Machine-learning estimates, not calculations

Fm3̄m Al(100) on Fddd RuGa₂(001)
functional: ML-r²SCAN+rVV10
remark: this method failed a lab check: work of separation
work of separation: 2.8 J/m²

Im3̄m W(110) on F4̄3m GaN(110)
functional: ML-r²SCAN+rVV10
remark: this method failed a lab check: work of separation
work of separation: 3.4 J/m²

Fm-3m HfC(100) on P63/m Nb3Te4(10-10)
functional: ML-r²SCAN+rVV10
work of separation: 1.4 J/m²

Fm-3m TiN(100) on P63/mmc AlTi4N3(0001)
functional: ML-r²SCAN+rVV10
work of separation: 3.1 J/m²

I4/mmm NbPd₃(112) on Fm3̄m Ir(110)
functional: ML-r²SCAN+rVV10
work of separation: 4.8 J/m²

Fm3̄m PbTe(100) on P4/nmm SrHBr(001)
functional: ML-r²SCAN+rVV10
work of separation: 0.2 J/m²

C2/m CuAl(112̄) on P6₃22 Ni₃N(101̄1)
functional: ML-r²SCAN+rVV10
work of separation: 4.4 J/m²

Fm3̄m Ni(111) on Fd3̄m Ag₂MoO₄(111)
functional: ML-r²SCAN+rVV10
remark: this method failed a lab check: work of separation
work of separation: 1.3 J/m²

P63/mmc Nb2AlC(0001) on I4/mcm CoSn2(100)
functional: ML-r²SCAN+rVV10
work of separation: 3 J/m²

R3̄m NiCl₂(0001) on C2/m MgV₂O₆(001)
functional: ML-r²SCAN+rVV10
work of separation: 0.2 J/m²

P6₃/mmc TiSe(101̄0) on P6̄2m Pt₂Ge(101̄0)
functional: ML-r²SCAN+rVV10
work of separation: 2.1 J/m²

R3̄m Pt₂Te₃(0001) on Pnnm PtGe₂(010)
functional: ML-r²SCAN+rVV10
work of separation: 0.8 J/m²

P2₁/m Pt₆Si₅(001) on P6₃/mmc AuSn(101̄0)
functional: ML-r²SCAN+rVV10
work of separation: 1.8 J/m²

Pm3̄m PdCu₃(100) on P4/nmm InBi(001)
functional: ML-r²SCAN+rVV10
work of separation: 1.6 J/m²

R-3m PtCoO2(0001) on I4/mmm Bi2O2Se(112)
functional: ML-r²SCAN+rVV10
remark: this method failed a lab check: work of separation
work of separation: 2.7 J/m²

Fd3̄m LaRu₂(111) on R3̄m Ti₅Al₂C₃(0001)
functional: ML-r²SCAN+rVV10
work of separation: 3 J/m²

Pmmn Cu₃Sn(100) on Pca2₁ Bi₂MoO₆(120)
functional: ML-r²SCAN+rVV10
remark: this method failed a lab check: work of separation
work of separation: 0.9 J/m²

P6₃/mmc Lu(101̄0) on Pm3̄m TbMg(100)
functional: ML-r²SCAN+rVV10
work of separation: 2.3 J/m²

R3̄m Sb₂Te₃(0001) on Fm3̄m SrF₂(111)
functional: ML-r²SCAN+rVV10
work of separation: 0.3 J/m²

Be(0001) on Si-ended La2SiO5(010) (X1 oxyorthosilicate structure)
functional: ML-r²SCAN+rVV10
remark: this method failed a lab check: a work of adhesion's change between two substrates
work of separation: 0.8 J/m²

P6₃/mmc Co(0001) on Pnma Ca₃SiO(110)
functional: ML-r²SCAN+rVV10
remark: this method failed a lab check: work of separation
work of separation: 1.9 J/m²

P2₁/m HfSe₃(101̄) on F4̄3m AgI(110)
functional: ML-r²SCAN+rVV10
work of separation: 0.2 J/m²

Fm3̄m CaF₂(110) on P4/nmm Ba₂OTe(001)
functional: ML-r²SCAN+rVV10
work of separation: 0.3 J/m²

Pnma PtSi(011) on P4/nmm LaOF(101)
functional: ML-r²SCAN+rVV10
remark: this method failed a lab check: work of separation
work of separation: 1.2 J/m²

Pm3̄m TiRu(100) on I4/mmm Pt₂Si(112)
functional: ML-r²SCAN+rVV10
work of separation: 4.1 J/m²

Im3̄m W(110) on P6/mmm SrPd₅(101̄0)
functional: ML-r²SCAN+rVV10
work of separation: 4.6 J/m²

Fm-3m Cu(111) on Fm-3m Li2Se(110)
functional: ML-r²SCAN+rVV10
remark: this method failed a lab check: work of separation
work of separation: 1 J/m²

Imm2 Cu₂SnTe₃(101) on Fm3̄m ZrO₂(111)
functional: ML-r²SCAN+rVV10
remark: this method failed a lab check: work of separation
work of separation: 0.5 J/m²

Fddd Ag₂SeO₄(011) on I4̄2d CuInSe₂(110)
functional: ML-r²SCAN+rVV10
work of separation: 0.8 J/m²

Fm-3m AcH2(110) on P63/mmc NiSb(10-11)
functional: ML-r²SCAN+rVV10
work of separation: 1.8 J/m²

Cmcm TaB(001) on Cmcm InVO₄(010)
functional: ML-r²SCAN+rVV10
remark: this method failed a lab check: work of separation
work of separation: 2.7 J/m²

Ba(110) on ZrC(110) (rock salt structure)
functional: ML-r²SCAN+rVV10
remark: this method has passed no lab check, and failed one on pairs that react
work of separation: 2 J/m²